A fitted model's guesses for known or invented materials:

ML-r2SCAN run on orthorhombic NiPdMnSi in Pmmm, #47 finished: states at Fermi level with spin-orbit coupling = 0.424 per eV per atom
ML-r2SCAN run on Ni2Pt6Ge in C2/m finished: states at Fermi level with spin-orbit coupling = 0.74 per eV per atom
ML-r2SCAN run on Y3Hf3In2Ge4 in P63/mmc finished: states at Fermi level with spin-orbit coupling = 0.440 per eV per atom
ML-r2SCAN+rVV10 run on tetragonal Sc2SnN in P4/mmm, #123 finished: states at Fermi level with spin-orbit coupling = 0.305 per eV per atom
ML-r2SCAN run on orthorhombic Tm5GeAu6 in Immm, #71 finished: states at Fermi level with spin-orbit coupling = 0.430 per eV per atom
ML-r2SCAN run on monoclinic Mg7Zn4Bi in C2/m, #12 finished: states at Fermi level with spin-orbit coupling = 0.329 per eV per atom
ML-r2SCAN run on tetragonal La2Ir3AuFe4 in P-4m2, #115 finished: states at Fermi level with spin-orbit coupling = 0.569 per eV per atom
ML-r2SCAN run on LuNiSb in P63mc finished: states at Fermi level with spin-orbit coupling = 0.117 per eV per atom